Machine-learning estimates, not calculations

ML-r2SCAN+rVV10 gives Ba2Nb5O9(001) [P4/mmm]/NbAu2(11-20) [P6/mmm] a work of separation of 1.7 J m⁻².
ML-r2SCAN+rVV10 predicts that MgF2(110) [P4_2/mnm]/Li2Te(110) [Fm-3m] has a work of separation of 0.8 J m⁻².
ML-r2SCAN+rVV10 gives Ru(10-11) [P6_3/mmc]/Pd2Si(10-10) [P-62m] a work of separation of 4.3 J m⁻².
ML-r2SCAN+rVV10 predicts that NaTmS2(0001) [R-3m]/CsPbF3(110) [Pm-3m] has a work of separation of 0.4 J m⁻².
ML-r2SCAN+rVV10 predicts that WB2(0001) [P6_3/mmc]/CsAgO(101) [I4/m] (remark: this method failed a lab check: work of separation) has a work of separation of 0.7 J m⁻².
ML-r2SCAN+rVV10 predicts that TaNi3(100) [Pmmn]/Mo3Si(110) [Pm-3n] has a work of separation of 4.9 J m⁻².
ML-r2SCAN+rVV10 gives P42/mnm RuO2(101) on P63/mmc SrAgP(10-12) (remark: this method failed a lab check: work of separation) a work of separation of 1.7 J m⁻².
ML-r2SCAN+rVV10 predicts that P6/mmm ScB2(0001) on P-4m2 HgCdTe2(001) [zincblende (100)] (remark: this method failed a lab check: work of separation) has a work of separation of 2.2 J m⁻².
ML-r2SCAN+rVV10 gives AgI(111)B [F-43m]/InSbS3(001) [Pnma] a work of separation of 0.3 J m⁻².
ML-r2SCAN+rVV10 gives a Pd(111) coating on NiGe(011) (remark: this method has passed no lab check, and failed one on pairs that react) a work of separation of 3.4 J m⁻².
ML-r2SCAN+rVV10 gives Al(110) [Fm-3m]/Ca3SiO(001) [Pnma] (remark: this method failed a lab check: work of separation) a work of separation of 1.5 J m⁻².
ML-r2SCAN+rVV10 predicts that Mo(110) [Im-3m]/CaTiO3(100) [Pnma] (remark: this method failed a lab check: work of separation) has a work of separation of 2.2 J m⁻².
ML-r2SCAN+rVV10 predicts that Os(10-10) [P6_3/mmc]/TiRe(110) [Pm-3m] has a work of separation of 6.3 J m⁻².
ML-r2SCAN+rVV10 predicts that HfW2(100) [Fd-3m]/ZnAs(100) [Pbca] (remark: this method failed a lab check: work of separation) has a work of separation of 3.7 J m⁻².
ML-r2SCAN+rVV10 predicts that K2SnCl6(110) [Fm-3m]/AlF3(11-20) [R-3c] has a work of separation of 0.6 J m⁻².
ML-r2SCAN+rVV10 predicts that Nb4O5(201) [P4_2/nmc]/La(0001) [P6_3/mmc] has a work of separation of 2.2 J m⁻².
ML-r2SCAN+rVV10 predicts that TiSe2(0001) [P-3m1]/LaRu2(111) [Fd-3m] has a work of separation of 1.9 J m⁻².
ML-r2SCAN+rVV10 gives WSi2(101) [I4/mmm]/Ti3InN(100) [Pm-3m] a work of separation of 3.4 J m⁻².
ML-r2SCAN+rVV10 predicts that LaCd(100) [Pm-3m]/RuO2(110) [P4_2/mnm] has a work of separation of 4.5 J m⁻².
ML-r2SCAN+rVV10 predicts that IrGe4(10-11) [P3_121]/TaC(100) [Fm-3m] has a work of separation of 1.9 J m⁻².
ML-r2SCAN+rVV10 predicts that InF3(10-14) [R-3c]/MgSiN2(010) [Pna2_1] has a work of separation of 2.6 J m⁻².
ML-r2SCAN+rVV10 gives Pb(001) on GeO2(101) (rutile structure) (remark: this method failed a lab check: a work of adhesion's change between two substrates) a work of separation of 0.7 J m⁻².
ML-r2SCAN+rVV10 gives a Pt(111) coating on Sr2TiO4(001) (remark: this method failed a lab check: a work of adhesion's change between two substrates) a work of separation of 1.2 J m⁻².
ML-r2SCAN+rVV10 predicts that TiIr3(100) [Pm-3m]/Pm(0001) [P6_3/mmc] has a work of separation of 4.2 J m⁻².